Estimated by a model fitted to DFT

ML-r²SCAN+rVV10 gives hexagonal Co(10$\bar{1}$0)/hexagonal AlN(11$\bar{2}$0) (remark: this method failed a lab check: work of separation) a work of separation of 2.16 J/m². ML-r²SCAN+rVV10 predicts that cubic TiC(100)/rhombohedral NaInS$_2$(10$\bar{1}$1) (remark: this method failed a lab check: work of separation) has a work of separation of 0.39 J/m². ML-r²SCAN+rVV10 gives trigonal Sb$_2$Te(0001)/tetragonal Ti$_5$Te$_4$(110) a work of separation of 0.41 J/m². ML-r²SCAN+rVV10 predicts that trigonal HfTe$_2$(0001)/cubic GaP(111)B (remark: this method failed a lab check: work of separation) has a work of separation of 0.45 J/m². ML-r²SCAN+rVV10 gives 413 MAX phase AlTi$_4$N$_3$(0001)/orthorhombic BiVO$_4$(010) (remark: this method failed a lab check: work of separation) a work of separation of 3.6 J/m². ML-r²SCAN+rVV10 predicts that Fm-3m CoSi2(111) on Im-3m W(100) has a work of separation of 5.06 J/m². ML-r²SCAN+rVV10 gives hexagonal MoTe$_2$(0001)/orthorhombic Sr$_2$PdO$_3$(101) a work of separation of 0.53 J/m². ML-r²SCAN+rVV10 predicts that La(001) on Ti-ended Ti5Si3(10−11) (Mn5Si3 structure) (remark: this method has passed no lab check, and failed one on pairs that react) has a work of separation of 2.56 J/m². ML-r²SCAN+rVV10 predicts that P6/mmm AlB2(0001) on Fm-3m ScB12(110) has a work of separation of 3.15 J/m². ML-r²SCAN+rVV10 predicts that orthorhombic Cu$_2$SnTe$_3$(101)/rhombohedral Bi$_4$Se$_3$(0001) has a work of separation of 0.46 J/m². ML-r²SCAN+rVV10 gives cubic PbTiO$_3$(100)/orthorhombic AlInN$_2$(100) [wurtzite (11-20)] a work of separation of 2.81 J/m². ML-r²SCAN+rVV10 gives P4/mmm CuAu(110) on F-43m GaAs(100) (remark: this method failed a lab check: work of separation) a work of separation of 1.65 J/m². ML-r²SCAN+rVV10 gives cubic LaSe(100)/trigonal CaMg$_2$As$_2$(10$\bar{1}$1) (remark: this method failed a lab check: work of separation) a work of separation of 0.88 J/m². ML-r²SCAN+rVV10 gives Fm-3m NdSb(100) on R-3c Ti2O3(11-20) a work of separation of 1.31 J/m². ML-r²SCAN+rVV10 predicts that orthorhombic CaSO$_4$(001)/cubic Cs$_2$SnCl$_6$(111) has a work of separation of 0.24 J/m². ML-r²SCAN+rVV10 predicts that hexagonal Mg(10$\bar{1}$0)/AlB2-type YSi$_2$(10$\bar{1}$1) has a work of separation of 1.46 J/m². ML-r²SCAN+rVV10 predicts that hexagonal V$_2$AlC(0001)/cubic Rb$_2$O(111) (remark: this method failed a lab check: work of separation) has a work of separation of 0.76 J/m². ML-r²SCAN+rVV10 predicts that cubic ScB$_{12}$(100)/tetragonal Cr$_5$B$_3$(001) has a work of separation of 6.18 J/m². ML-r²SCAN+rVV10 predicts that fcc Rh(100)/B2 PrMg(110) has a work of separation of 4.19 J/m². ML-r²SCAN+rVV10 gives Fd-3m Ge(110) on P42/mnm CoF2(100) a work of separation of 0.95 J/m². ML-r²SCAN+rVV10 gives trigonal Sc$_2$C(10$\bar{1}$0)/hexagonal MnSb(10$\bar{1}$0) a work of separation of 2.13 J/m². ML-r²SCAN+rVV10 gives cubic InP(111)A/trigonal Nd$_2$O$_2$S(0001) a work of separation of 1.02 J/m². ML-r²SCAN+rVV10 gives cubic V$_3$Si(110)/monoclinic Ga$_2$Se$_3$(010) (remark: this method failed a lab check: work of separation) a work of separation of 3.27 J/m². ML-r²SCAN+rVV10 predicts that P63/mmc NbSe2(0001) on Pnma SrRuO3(010) has a work of separation of 0.98 J/m². ML-r²SCAN+rVV10 predicts that P63/mmc Co(10-10) on Fm-3m Na2O(111) (remark: this method failed a lab check: work of separation) has a work of separation of 0.61 J/m². ML-r²SCAN+rVV10 predicts that WC-type MoP(0001)/C49 ZrSi$_2$(010) has a work of separation of 5.23 J/m². ML-r²SCAN+rVV10 predicts that MAX-phase Ti$_2$GaN(0001)/cubic YH$_2$(110) has a work of separation of 2.03 J/m². ML-r²SCAN+rVV10 predicts that C49 ZrSi$_2$(010)/fcc Au(100) has a work of separation of 2.95 J/m². ML-r²SCAN+rVV10 gives rhombohedral LaCuO$_3$(01$\bar{1}$2)/trigonal AgScSe$_2$(10$\bar{1}$4) (remark: this method failed a lab check: work of separation) a work of separation of 1.92 J/m². ML-r²SCAN+rVV10 gives cubic LaSn$_3$(100)/hexagonal PtSn(10$\bar{1}$0) a work of separation of 1.55 J/m². ML-r²SCAN+rVV10 predicts that cubic LaCd(100)/monoclinic AlNbO$_4$(001) (remark: this method failed a lab check: work of separation) has a work of separation of 1.22 J/m². ML-r²SCAN+rVV10 predicts that Al3Sc(111) on LaInO3(100) (orthorhombic perovskite structure) (remark: this method failed a lab check: a work of adhesion's change between two substrates) has a work of separation of 2.03 J/m².